A fitted model's guesses for materials that may not exist (not first-principles results):

Si0.3125Ge0.6875/Al0.375Ga0.625As on GaAs(001) | ML-HSE06 with spin–orbit coupling (remark: this method failed a lab check) | conduction band offset E_c(Al0.375Ga0.625As) − E_c(Si0.3125Ge0.6875) 0.3 eV
YGa3O6 in Cmc21 | ML-r2SCAN and HSE06 | total (electronic + ionic) dielectric constant 12